Estimated by a model fitted to DFT

With ML-predicted HSE06, we obtain for a manganese atom occupying a hafnium site paired with titanium in place of one hafnium atom in monoclinic HfO2 (P21/c) (remark: shallow levels aren't counted) a location of ε(+1/0) above the valence band edge of 1.09 eV.
Calculations on Ti replacing an Al atom next to interstitial H in wurtzite AlN (P63mc) with ML-HSE06 (remark: shallow levels aren't counted) yield a transition level above valence band (0/-1) of 4.36 eV.
With surrogate HSE06, we obtain for interstitial Fe next to interstitial N in Hf0.5Zr0.5O2 in hafnia's polar orthorhombic form, with Hf and Zr in alternate (001) planes (remark: shallow levels aren't counted) a +4/+3 level relative to the VBM of 1.49 eV.
Calculations on the first-neighbour pair formed by Br on the O sublattice and C substituting for O in c-In2O3 with ML-estimated HSE06 (remark: shallow levels aren't counted) yield a transition level above valence band (+7/+5) of 1.02 eV.
Calculations on indium in place of one silicon atom next to phosphorus replacing a carbon atom in 4H-SiC (P63mc) with ML-HSE06 (remark: shallow levels aren't counted) yield a thermodynamic +1/0 level above the valence band of 0.06 eV.
Calculations on a complex of Sb on the Zr sublattice and one Se atom in place of a host O atom at nearest-neighbour separation in ZrSiO4 (I41/amd) with ML-predicted HSE06 (remark: shallow levels aren't counted) yield a transition level above valence band (+1/-1) of 4.21 eV.
Calculations on a single S atom replacing Ge paired with an extra Cu atom between lattice sites at nearest-neighbour distance in SiGe, ordered as zinc blende (the real alloy is random) with estimated HSE06 (remark: shallow levels aren't counted) yield a 0/-1 ionization level above the VBM of 1.08 eV.
With ML-estimated HSE06, we obtain for Sr occupying one Zr site next to the O_Zr substitutional defect in monoclinic ZrO2 (P21/c) (remark: shallow levels aren't counted) a thermodynamic charge transition level (-4/-5) from the valence band of 4.66 eV.
Calculations on a nearest-neighbor pair of an extra, interstitial O atom and As on the Ga site in β-Ga2O3 with ML-estimated HSE06 (remark: shallow levels aren't counted) yield a transition level above valence band (0/-2) of 3.82 eV.
Calculations on a nearest-neighbor pair of interstitial K and Sb at a Si site in diamond cubic Si (Fd-3m) with surrogate HSE06 (remark: shallow levels aren't counted) yield a transition level for +2/0 relative to the VBM of 1.03 eV.
Calculations on S occupying one N site and Re substituting for Si side by side in β-Si3N4 with surrogate HSE06 (remark: shallow levels aren't counted) yield a transition level above valence band (+2/+1) of 1.8 eV.
With ML-estimated HSE06, we obtain for P at a site normally held by Ga with the Ge_Ga substitutional defect as its nearest neighbour in CuAu-I ordered InGaAs2 (P-4m2) (an ordered alloy) (remark: shallow levels aren't counted) a +2/+1 ionization level above the VBM of 0.24 eV.
Calculations on substitutional scandium on the magnesium sublattice next to a selenium atom occupying an oxygen site in rock-salt MgO with ML-estimated HSE06 (remark: shallow levels aren't counted) yield a location of ε(+1/0) above the valence band edge of 6.08 eV.
With ML-predicted HSE06, we obtain for the nearest-neighbour pair of the Ag_Zn substitutional defect and one Re atom in place of a host Zn atom in zinc-blende ZnS (F-43m) (remark: shallow levels aren't counted) a +1/0 charge-state transition energy above the VBM of 1.06 eV.
With surrogate HSE06, we obtain for Ag on Ga's site next to As on N's site in wurtzite GaN (P63mc) (remark: shallow levels aren't counted) a ε(+3/+2) referenced to the valence band edge of 0.11 eV.
Calculations on the 1NN complex of the Li_i defect with substitutional O on the Si site in α-quartz SiO2 with estimated HSE06 (remark: shallow levels aren't counted) yield a transition level above valence band (-1/-2) of 7.56 eV.